Surrogate-model predictions

- P6/mmm YGa2(11-20) on P-3m1 Ge2Sb2Te5(0001): ML-r²SCAN+rVV10 (remark: this method failed a lab check: work of separation) work per unit area to separate the interface into two free surfaces 1 J/m2
- Ho (0001) grown on Pr<sub>2</sub>O<sub>2</sub>S (0001): ML-r²SCAN+rVV10 (remark: this method failed a lab check: work of separation) work per unit area to separate the interface into two free surfaces 1.8 J/m2
- AlB2-type YSi<sub>2</sub> (11-20) grown on Sr<sub>4</sub>P<sub>2</sub>O (110): ML-r²SCAN+rVV10 (remark: this method failed a lab check: work of separation) work per unit area to separate the interface into two free surfaces 0.6 J/m2
- Si (100) grown on LaTaO<sub>4</sub> (100): ML-r²SCAN+rVV10 work per unit area to separate the interface into two free surfaces 1 J/m2